Predictions of a model fitted to DFT (not calculations).

formula; method; remark; W_sep [J m⁻²]
Mg(0001)–WC-terminated ζ-Fe2N-structured W2C(110) interface; ML-r²SCAN+rVV10; this method failed a lab check; 2.78
Pd(111)–rock salt-structured HfC(001) interface; ML-r²SCAN+rVV10; this method failed a lab check; 3.27